Approximate values from a learned model for possibly hypothetical materials

We ran ML-r2SCAN meta-GGA on In2HgTe4(101) (I-4, tetragonal) and found that its adsorption energy E_ads of O at the r2SCAN level is 1.57 eV.

We ran ML-RPBE on Ru2AlSi2(001) (I4/mmm, tetragonal) and found that its COOH adsorption energy using the revised PBE functional of Hammer, Hansen and Nørskov is -0.89 eV.

When La2PbTeO8(010) (P-1, triclinic) is calculated with an ML model of the study of adsorption in HSE06 (starting from r2SCAN's structures), the CO adsorption energy (HSE06) is -0.48 eV.

When the (110) surface of MgCu2Sn (Fm-3m) is calculated with ML-r2SCAN meta-GGA, the adsorption energy of CH3 calculated with the r²SCAN functional is 0.70 eV.

When Ni4Cu6Nb6Zr(0001) (P3m1, trigonal) is calculated with ML-r2SCAN meta-GGA, the adsorption energy E_ads of F at the r2SCAN level is -2.09 eV.

When TaZr2B2(10-1) (C2/c, monoclinic) is calculated with ML-BEEF-vdW, on RPBE's structures, the BEEF-vdW chlorine adsorption energy E_ads is -2.66 eV.

When Mg2Se3O8(111) (C2/c, monoclinic) is calculated with an ML model of the study of adsorption in HSE06+D4 (starting from r2SCAN's structures), the H2O adsorption energy (HSE06+D4) is -1.02 eV.

We ran an ML model of the study of adsorption in HSE06+D4 (starting from r2SCAN's structures) on Al5Rh29P5(11-20) (R3m, rhombohedral) and found that its CO adsorption energy (HSE06+D4) is -2.52 eV.